ML estimates for materials that may not exist.

With ML-r²SCAN+rVV10 with HSE06 band edges, we obtain for the Co (0001)/GaTe monolayer contact (remark: this method failed a lab check) an electron barrier of 0.57 eV. With ML-r²SCAN with HSE06 band edges, we obtain for Li on Sr's site in Sr2MgTeO6 in C2/m (in the growth that favours it most) (remark: further charges may be stable) a formation energy with Fermi level in mid gap of 0.98 eV. With ML-HSE, we obtain for Li on the Ca site in C2CaO6Zn in #119 (remark: further charges may be stable) a transition level above valence band (0/-1) of 0.61 eV. Calculations on Al7Pt2Ti in #139 with ML-r²SCAN yield a formation energy of -0.71 eV per atom. With ML-r²SCAN, we obtain for Sr3PbF8 in P-4m2 (at 300 K) an isotopically pure lattice thermal conductivity of 2.56 W/(m K). With ML-r²SCAN, we obtain for Ni3Co on top of amorphous HfO2 (remark: a learned potential made the glass) a unrelaxed work of separation of 2.01 J/m². With ML-r²SCAN+rVV10 with HSE06 band edges, we obtain for the interface between Rh (001) and rhombohedral perovskite-structured LaAlO3 (11−20) an electron barrier of 2.04 eV. With ML-r²SCAN, we obtain for a (110)-oriented CrMnTiW surface in #216 a work function of 4.60 eV. With ML-r²SCAN on a learned potential's paths, we obtain for Gd migration by the interstitial mechanism in GdNi2Ge2 in I4/mmm (path: the easiest) a migration barrier of 1.14 eV. Calculations on crystalline Zr3Ta on top of amorphous ZrO2, with 4.5 interfacial O atoms per nm² with ML-r²SCAN (remark: a learned potential made the glass) yield a unrelaxed work of separation of 3.68 J/m². Calculations on Mn4NbP3O14 in P21212 with ML-HSE yield an electronic permittivity of 3.22. With ML-r²SCAN, we obtain for the (031) surface of YWB4 in Pbam a work function of 4.09 eV.